Surrogate-model predictions

Formula	Case	Functional	Result
4H-SiC	substitutional tin on the silicon sublattice next to a Be_i interstitial	ML-predicted HSE06	association energy for Sn_Si(0) + Be_i(0) → Sn_Si–Be_i(0) 0.19 eV
monoclinic HfO2	Fe on Hf's site next to Sc on Hf's site	surrogate HSE06	fixed-charge binding energy for Fe_Hf(+1) + Sc_Hf(-1) → Fe_Hf–Sc_Hf(0) 0.35 eV